Surrogate-model predictions

| Compound | Theory | Remark | W_sep [J m⁻²] |
|---|---|---|---|
| Pt3Sn(111) on NiSi(210) (MnP structure) | estimated r²SCAN+rVV10 | this method has passed no lab check, and failed one on pairs that react | 3.15 |